A fitted model's guesses for materials that may not exist.

Calculations on ReN3 [Pmmn] with ML-r2SCAN meta-GGA yield an imaginary part of the dielectric constant due to interband transitions at 3 eV of 8.8. With ML-r2SCAN meta-GGA, we obtain for NbPd₂Au₂ [C2/m] an imaginary part of the dielectric constant due to interband transitions at 3 eV of 23.4. With ML-r2SCAN+rVV10, we obtain for LaScSe₂ [R3̄m] an imaginary part of the dielectric constant due to interband transitions at 3 eV of 1.65. With ML-r2SCAN meta-GGA, we obtain for ZrMn₁₂ [Fm3̄m] an imaginary part of the dielectric constant due to interband transitions at 3 eV of 16.4. Calculations on LaGa₅Pd₆C₄ [Pmmn] with ML-r2SCAN meta-GGA yield an imaginary part of the dielectric constant due to interband transitions at 3 eV of 10.6. Calculations on Hf3Ge2 [P42/mnm] with ML-r2SCAN meta-GGA yield an imaginary part of the dielectric constant due to interband transitions at 3 eV of 13.9. Calculations on As₇Cr [I4/mmm] with ML-r2SCAN meta-GGA yield an imaginary part of the dielectric constant due to interband transitions at 3 eV of 20.4. Calculations on Yb₆Cu₂₃ [Fm3̄m] with ML-r2SCAN meta-GGA yield an imaginary part of the dielectric constant due to interband transitions at 3 eV of 8.5. With ML-r2SCAN meta-GGA, we obtain for TaNi9Ga2 [P4/mmm] an imaginary part of the dielectric constant due to interband transitions at 3 eV of 13.7. With ML-r2SCAN meta-GGA, we obtain for Ag₄InSb [R32] an imaginary part of the dielectric constant due to interband transitions at 3 eV of 10.2. Calculations on PaTeS4 [C2/c] with ML-r2SCAN+rVV10 yield an imaginary part of the dielectric constant due to interband transitions at 3 eV of 7.11. With ML-r2SCAN meta-GGA, we obtain for YbNi2Ge2 [I4/mmm] an imaginary part of the dielectric constant due to interband transitions at 3 eV of 9.5. With ML-r2SCAN+rVV10, we obtain for Sn₆As₂Bi₃Se [C2/m] an imaginary part of the dielectric constant due to interband transitions at 3 eV of 10.3. With ML-r2SCAN+rVV10, we obtain for Ca2CuTe [Cmcm] an imaginary part of the dielectric constant due to interband transitions at 3 eV of 6.21. Calculations on ZrTiNi₂Cu₂La₂ [P4̄m2] with ML-r2SCAN meta-GGA yield an imaginary part of the dielectric constant due to interband transitions at 3 eV of 13.3. With ML-r2SCAN meta-GGA, we obtain for Y₃AgGa₃ [C2/m] an imaginary part of the dielectric constant due to interband transitions at 3 eV of 8.8.